# ML estimates for materials that may not exist

We ran an ML model of the study of adsorption in HSE06 (starting from r²SCAN+rVV10's structures) on a (11-20)-oriented surface of Ag3GaAl3 intermetallic (space group P6_3/m) and found that its adsorption energy of H by HSE06 is 0.00 eV.

When a (10-14)-oriented surface of PON (space group R32) is calculated with an ML model of the study of adsorption in HSE06 (starting from r²SCAN's structures), the adsorption energy of F by HSE06 is 0.79 eV.

When the (211) surface of Pt3Pb7 (space group Im-3m) is calculated with ML-RPBE, the adsorption energy of N by RPBE is 1.63 eV.

We ran ML-r2SCAN meta-GGA on the (21-30) surface of Nb2Co3Sn (space group P63/mmc) and found that its adsorption energy of H by r2SCAN is -0.88 eV.

We ran an ML model of the study of adsorption in HSE06+D4 (starting from r²SCAN's structures) on the (010) surface of LuAsO4 (space group P2/c) and found that its adsorption energy of H2O by HSE06+D4 is -1.06 eV.

We ran ML-RPBE on a (0001)-oriented surface of lithium gadolinium sodium phosphide LiGdNa2P2 (space group P-3m1) and found that its adsorption energy of N by RPBE is 1.26 eV.

When a (10-11)-oriented surface of Hf2Mg3Mn21Ga6 intermetallic (space group P6_3/mmc) is calculated with ML-r2SCAN meta-GGA, the adsorption energy of H2O by r2SCAN is -0.88 eV.

When a (0001)-oriented surface of CoTi7 intermetallic (space group P-6m2) is calculated with ML-r2SCAN meta-GGA, the adsorption energy of CO by r2SCAN is -3.53 eV.

When the (110) surface of WNi4P (space group F-43m) is calculated with ML-RPBE, the adsorption energy of H by RPBE is -0.64 eV.

We ran an ML model of the study of adsorption in HSE06 (starting from r²SCAN+rVV10's structures) on a (110)-oriented surface of magnesium vanadium fluoride Mg2VF6 (space group P4_2/mnm) and found that its adsorption energy of H by HSE06 is 0.76 eV.

We ran ML-RPBE on a (11-20)-oriented surface of AuSiAs (space group R3m) and found that its adsorption energy of O by RPBE is 0.41 eV.

When a (101)-oriented surface of tantalum manganese silicide TaMnSi (space group Pnma) is calculated with ML-r2SCAN meta-GGA, the adsorption energy of H by r2SCAN is -1.14 eV.